Estimates from a network trained on simulations (not calculations)

When the (120) surface plane of Al3YO6 [Pna2_1, orthorhombic] is calculated with ML-DFT-r2SCAN, the surface energy σ is 1.64 J/m^2.

When PdLa6Se2O3 [C2/m, monoclinic] is calculated with ML-DFT-r2SCAN, the estimated band gap is 0.00 eV.

We ran ML-DFT-r2SCAN on IrZr3Ge3 [C2/m, monoclinic] and found that its formation enthalpy is -0.89 eV atom⁻¹.

When chromium phosphide [P-6m2, hexagonal] is calculated with ML-DFT-r2SCAN (remark: without LO-TO splitting), the highest optical phonon frequency at Γ is 415 cm⁻¹.

We ran ML-DFT-r2SCAN on the RuHf/a-Al2O3 interface (remark: a learned potential made the glass) and found that its work per unit area to separate the interface without relaxation is 3.01 J/m^2.

When amorphous Mo72B23Zr5 is calculated with ML-DFT-r2SCAN (remark: a learned potential made the glass; the modulus is about 15% above a fully relaxed glass's), the Young modulus is 205 GPa.

We ran ML-DFT-r2SCAN on indium in aluminum at 800 K and found that its ΔG_seg (bulk → GB) is -0.50 eV.

When IrSn2 on 6H-SiC(000-1) is calculated with ML-r²SCAN with HSE06 band edges (remark: this method failed a lab check), the n-type Schottky barrier height is 1.24 eV.

When a neutral N vacancy in Mn2ZnN [C2/m] (N-rich) is calculated with ML-DFT-r2SCAN, the formation energy E_f is 1.70 eV.

We ran ML-r²SCAN+rVV10 on the MoSi2(001)/Bi2GeTe4(0001) interface (remark: this method failed a lab check) and found that its work of separation per unit area is 0.68 J/m^2.

When Al_Te in double perovskite CaBa2TeO6 is calculated with ML-r²SCAN with HSE06 band edges (remark: further charges may be stable), the (-/0) defect level above the top of the valence band is 1.19 eV.

We ran ML-DFT-r2SCAN on a dilute Cu dopant in palladium [Fm-3m, cubic] and found that its ΔH_sol (elemental solute reference) is -0.19 eV.

When AlAs0.5Sb0.5/MgSe0.0625Te0.9375 on GaP(001) is calculated with ML-HSE06 + spin-orbit coupling (remark: this method failed a lab check), the barrier height for electrons going from AlAs0.5Sb0.5 to MgSe0.0625Te0.9375 is 0.14 eV.

When NiSi5O10 [P2_1/m, monoclinic] is calculated with ML-r²SCAN+U, the estimated band gap is 2.59 eV.

When glassy Te0.73Sb0.15Si0.12 is calculated with ML-DFT-r2SCAN (remark: a learned potential made the glass), the static dielectric constant ε0 is 27.0.

We ran ML-HSE06 + spin-orbit coupling on the interface of InGaAs (In content 12.5%) with GaAsSb (Sb content 93.75%) on a (001) GaAs substrate (remark: this method failed a lab check) and found that its barrier height for holes going from In0.125Ga0.875As to GaAs0.0625Sb0.9375 is -1.03 eV.